About these data: all values are estimated by a machine-learned model of the named method and are neither calculated nor measured. Some random noise has been added.

Note on the Mg/Si (110) heterointerface hosting the Fe_i defect (remark: an idealized interface): segregation energy (minimum dopant energy over interface sites minus its energy within the semiconductor) with ML-predicted r2SCAN meta-GGA is about -1.2 eV.
ML-predicted HSE06 hybrid DFT puts the binding energy (positive if they attract) (between neutral defects) for the Zr-Au pair (Zr_i–Au_Sr) in tetragonal O3SrTi (I4/mcm, #140) at 5.5 eV.
ML-predicted r2SCAN meta-GGA predicts the interface segregation energy (referenced to the dopant inside the semiconductor, negative if the best interface site attracts it) for one B atom in place of a host Si atom at the interface of Si (110) with an overlayer of Os (remark: an idealized interface) to be about -0.6 eV.
The value we adopt for the ML-predicted HSE06 hybrid DFT association energy (neutral defects, > 0 is attractive) of the vacancy–Ta complex (Va_{C}–Ta_{Si}) in 4H-SiC is 2.3 eV.
Entry for an Y-on-Si substitution complexed with Na in an interstitial position (Y_Si–Na_i) in β-Si3N4 (P63/m, No. 176): ML-predicted HSE06 hybrid DFT pair binding energy (positive = bound) for neutral defects = 5.00 eV.
Using ML-predicted r2SCAN meta-GGA, we find that the dopant segregation energy (positive if the dopant prefers the semiconductor interior to every interface site) for CuSe$_{2}$ on Si (100) with one Ru atom in an interstitial position at the interface (remark: an idealized interface) is about -1.2 eV.
Next is Ge on a host lattice site at the interface of Si (111) with an overlayer of YB$_{2}$ (remark: an idealized interface), where ML-predicted r2SCAN meta-GGA puts the dopant segregation energy (best interface site relative to the semiconductor interior, negative if the interface is preferred) at about 0.04 eV.
The short answer is that the ML-predicted r2SCAN meta-GGA best-site segregation energy (interface minus semiconductor interior) for one Li atom in an interstitial position at the interface of Si (110) with an overlayer of NbGe$_{2}$ (remark: an idealized interface) is -0.7 eV.
The ML-predicted HSE06 hybrid DFT prediction for the binding energy (isolated defects minus complex) for neutral defects of the lithium interstitial complexed with the nickel interstitial in 2H-tungsten diselenide (P6_3/mmc) is about 0.86 eV.
The ML-predicted HSE06 hybrid DFT result for the E_bind (positive = bound) for neutral pair from neutral constituents of an interstitial manganese atom neighboring nitrogen on the oxygen site (Mn_i–N_O) in fluorite CeO2 is about 2.3 eV.
